Surrogate-model predictions

According to ML-r²SCAN, Sn interstitial migration in 4H-SiC (space group P63mc) (+4 charge state) has a migration barrier of 3.59 eV.